La2Mg16In (R3m) by ML-r2SCAN -> absorption of a small sphere in water (400 to 700 nm) 11.3 μm²/μm³
Ir5TiGe (P4/mmm, tetragonal) by ML-r2SCAN -> absorption of a small sphere in water (400 to 700 nm) 7.93 μm²/μm³
Sn6NiSc2 (P-3m1, trigonal) by ML-r2SCAN -> absorption of a small sphere in water (400 to 700 nm) 11.4 μm²/μm³
Ti5Sc12LaSe18 (Amm2, orthorhombic) by ML-r2SCAN -> absorption of a small sphere in water (400 to 700 nm) 22.0 μm²/μm³
SrAg2 (I4/mmm) by ML-r2SCAN -> absorption of a small sphere in water (400 to 700 nm) 34.5 μm²/μm³
TiCo2Ge (Fm-3m, cubic) by ML-r2SCAN -> absorption of a small sphere in water (400 to 700 nm) 5.56 μm²/μm³
Ti6SiN4 (C2/m, monoclinic) by ML-r2SCAN -> absorption of a small sphere in water (400 to 700 nm) 18.3 μm²/μm³
RhSn2Ag2InMg5Ca (Amm2, orthorhombic) by ML-r2SCAN -> absorption of a small sphere in water (400 to 700 nm) 14.7 μm²/μm³
Al4V5 (P6_3/mcm, hexagonal) by ML-r2SCAN -> absorption of a small sphere in water (400 to 700 nm) 12.8 μm²/μm³
SnPd6Sc5 (Immm, orthorhombic) by ML-r2SCAN -> absorption of a small sphere in water (400 to 700 nm) 24.8 μm²/μm³
AuNi2Y5 (I4/mcm, tetragonal) by ML-r2SCAN -> absorption of a small sphere in water (400 to 700 nm) 21.8 μm²/μm³
AlCuPdSi (C2/m, monoclinic) by ML-r2SCAN -> absorption of a small sphere in water (400 to 700 nm) 13.0 μm²/μm³
Ru5Zr2HfB2 (R-3, rhombohedral) by ML-r2SCAN -> absorption of a small sphere in water (400 to 700 nm) 7.48 μm²/μm³
AlIn3La2 (Fmmm, orthorhombic) by ML-r2SCAN -> absorption of a small sphere in water (400 to 700 nm) 14.6 μm²/μm³
Ni12Zn2Si7 (P-6, hexagonal) by ML-r2SCAN -> absorption of a small sphere in water (400 to 700 nm) 17.9 μm²/μm³
Pt9Ru2Y2La6 (P-1, triclinic) by ML-r2SCAN -> absorption of a small sphere in water (400 to 700 nm) 13.9 μm²/μm³
In9ScCa2 (P4/mmm, tetragonal) by ML-r2SCAN -> absorption of a small sphere in water (400 to 700 nm) 12.3 μm²/μm³
Bi2In4SbAs (P4mm, tetragonal) by ML-r²SCAN+rVV10 -> absorption of a small sphere in water (400 to 700 nm) 9.7 μm²/μm³
Ba6BIrPd3 (R-3m, rhombohedral) by ML-r²SCAN+rVV10 -> absorption of a small sphere in water (400 to 700 nm) 20.9 μm²/μm³
Co4Cu3Mg (P3m1, trigonal) by ML-r2SCAN -> absorption of a small sphere in water (400 to 700 nm) 17.9 μm²/μm³
Sc3N2Al (P63/mmc) by ML-r2SCAN -> absorption of a small sphere in water (400 to 700 nm) 23.5 μm²/μm³
CaYPtGe (F-43m) by ML-r2SCAN -> absorption of a small sphere in water (400 to 700 nm) 19.1 μm²/μm³
Ni2GaMnThN2 (P4/mmm, tetragonal) by ML-r2SCAN -> absorption of a small sphere in water (400 to 700 nm) 15.9 μm²/μm³
Mn2Rh5GeB2 (P4/mbm) by ML-r2SCAN -> absorption of a small sphere in water (400 to 700 nm) 13.1 μm²/μm³
Gd8Si4Se3S (P-31m, trigonal) by ML-r2SCAN -> absorption of a small sphere in water (400 to 700 nm) 16.3 μm²/μm³
Al2Pt20Rh3 (Fm-3m) by ML-r2SCAN -> absorption of a small sphere in water (400 to 700 nm) 12.4 μm²/μm³
Au2YLaSb4 (P4mm, tetragonal) by ML-r²SCAN+rVV10 -> absorption of a small sphere in water (400 to 700 nm) 12.9 μm²/μm³
GaSrCaSi (Amm2, orthorhombic) by ML-r2SCAN -> absorption of a small sphere in water (400 to 700 nm) 15.3 μm²/μm³
Ti2VMo2 (Imm2) by ML-r2SCAN -> absorption of a small sphere in water (400 to 700 nm) 10.9 μm²/μm³
SnPd2Ga5 (Immm) by ML-r2SCAN -> absorption of a small sphere in water (400 to 700 nm) 10.6 μm²/μm³
ZnBa3Si3 (Imm2, orthorhombic) by ML-r2SCAN -> absorption of a small sphere in water (400 to 700 nm) 12.8 μm²/μm³
Zn6Cu6Sr (Immm, orthorhombic) by ML-r2SCAN -> absorption of a small sphere in water (400 to 700 nm) 19.4 μm²/μm³